Values estimated by a neural network (not calculations):

compound  method  remark  Young's modulus [GPa]
amorphous Fe51Si29Hf20 oxide  ML-r²SCAN+rVV10  a learned potential made the glass  90
amorphous Ni33W67  ML-DFT (r2SCAN)  a learned potential made the glass; the modulus is about 15% above a fully relaxed glass's  202
non-crystalline SiO2–In2O3–Al2O3 (68.4 mol% SiO2, 27 mol% In2O3, 4.6 mol% Al2O3)  ML-r²SCAN+rVV10  a learned potential made the glass  83
non-crystalline ZnO–Al2O3–Ga2O3–GeO2 (74.9 mol% ZnO, 12.3 mol% Al2O3, 4.7 mol% Ga2O3, 8.2 mol% GeO2)  ML-r²SCAN+rVV10  a learned potential made the glass  97
non-crystalline SiO2–Al2O3–HfO2 (68.2 mol% SiO2, 15.6 mol% Al2O3, 16.2 mol% HfO2)  ML-r²SCAN+rVV10  a learned potential made the glass  83
non-crystalline Ge60Te20P10Se10  ML-r²SCAN+rVV10  a learned potential made the glass  45.1
a-Fe83Cr6B11 (at.%)  ML-DFT (r2SCAN)  a learned potential made the glass; the modulus is about 15% above a fully relaxed glass's  153
amorphous Al89Nb6W5 oxide  ML-r²SCAN+rVV10  a learned potential made the glass  148
non-crystalline SnO2-In2O3-ZnO (molar ratio 45.8:20.5:33.7)  ML-r²SCAN+rVV10  a learned potential made the glass  113
non-crystalline Ta2O5–SrO–BaO (30.7 mol% Ta2O5, 36.6 mol% SrO, 32.7 mol% BaO)  ML-r²SCAN+rVV10  a learned potential made the glass  58
non-crystalline Si0.59La0.25Ca0.16O1.31N0.27  ML-r²SCAN+rVV10  a learned potential made the glass  86
non-crystalline Al2O3–SiO2–HfO2 (29 mol% Al2O3, 50.3 mol% SiO2, 20.6 mol% HfO2)  ML-r²SCAN+rVV10  a learned potential made the glass  105
amorphous Mg44Zn38Al14Si4 oxide  ML-r²SCAN+rVV10  a learned potential made the glass  109
amorphous Y44Zn38Zr18 oxide  ML-r²SCAN+rVV10  a learned potential made the glass  109
non-crystalline P2O5–TiO2–SiO2–ZrO2 (21.2 mol% P2O5, 33.9 mol% TiO2, 27.9 mol% SiO2, 17 mol% ZrO2)  ML-r²SCAN+rVV10  a learned potential made the glass  69
non-crystalline Y2O3–Ta2O5–HfO2–SrO (44.9 mol% Y2O3, 24.6 mol% Ta2O5, 23.7 mol% HfO2, 6.8 mol% SrO)  ML-r²SCAN+rVV10  a learned potential made the glass  112
a-Fe29Co21Ta20B30 (at.%)  ML-DFT (r2SCAN)  a learned potential made the glass; the modulus is about 15% above a fully relaxed glass's  210
amorphous N67Al20Sn13 oxide  ML-r²SCAN+rVV10  a learned potential made the glass  48.8
non-crystalline TiO2–Nb2O5–SiO2 (51.9 mol% TiO2, 23.5 mol% Nb2O5, 24.7 mol% SiO2)  ML-r²SCAN+rVV10  a learned potential made the glass  82
amorphous Ti40Zr32Ca28  ML-DFT (r2SCAN)  a learned potential made the glass; the modulus is about 15% above a fully relaxed glass's  39.9
non-crystalline silicon yttrium oxynitride (Y/(Si+Y) = 0.19, N/(N+O) = 0.67)  ML-r²SCAN+rVV10  a learned potential made the glass  169
non-crystalline Bi0.8Nb0.2O0.2N  ML-r²SCAN+rVV10  a learned potential made the glass  49.3
amorphous Si57Al31Ca12 oxynitride with 50% N  ML-r²SCAN+rVV10  a learned potential made the glass  156
non-crystalline Si0.49Mg0.3B0.21O1.3N0.19  ML-r²SCAN+rVV10  a learned potential made the glass  87